{"formula": "Cu4PSe4I", "sg": "I-4, No. 82", "case": "(001) face", "xc": "ML-r²SCAN+D4", "valence band maximum below the vacuum level [eV]": 5.13}
{"formula": "lithium bromide", "sg": "P63mc, No. 186", "case": "(10-10) face", "xc": "ML-r²SCAN", "valence band maximum below the vacuum level [eV]": 7.42}
{"formula": "sodium tetrahydroxocuprate", "sg": "Pna21, No. 33", "case": "(110) face", "xc": "ML-r²SCAN", "valence band maximum below the vacuum level [eV]": 3.99}
{"formula": "KLiNb2Bi4O12", "sg": "Pa-3", "case": "(100) surface", "xc": "ML-r²SCAN+U", "valence band maximum below the vacuum level [eV]": 5.87}
{"formula": "Li2BeO2", "sg": "P2", "case": "(021) surface", "xc": "ML-r²SCAN", "valence band maximum below the vacuum level [eV]": 4.76}
{"formula": "gallium sesquisulfide", "sg": "P-31m, No. 162", "case": "(10-12) face", "xc": "ML-r²SCAN+D4", "valence band maximum below the vacuum level [eV]": 6.39}
{"formula": "Ag3BiO3", "sg": "I41, No. 80", "case": "(100) face", "xc": "ML-r²SCAN", "valence band maximum below the vacuum level [eV]": 5.13}
{"formula": "RaMgTi2O6", "sg": "P4/mmm, No. 123", "case": "(001) face", "xc": "ML-r²SCAN", "valence band maximum below the vacuum level [eV]": 4.66}
{"formula": "Bi2OSe2", "sg": "Ibam, No. 72", "case": "(100) face", "xc": "ML-r²SCAN+rVV10", "valence band maximum below the vacuum level [eV]": 5.14}
{"formula": "ZnSiN2", "sg": "Pna21", "case": "(100) surface", "xc": "ML-r²SCAN", "valence band maximum below the vacuum level [eV]": 5.58}
{"formula": "Na2CO3", "sg": "P21/m", "case": "(10-1) surface", "xc": "ML-r²SCAN", "valence band maximum below the vacuum level [eV]": 4.79}
{"formula": "YInSi3Ag6S12", "sg": "Cmc21", "case": "(100) surface", "xc": "ML-r²SCAN+rVV10", "valence band maximum below the vacuum level [eV]": 5.89}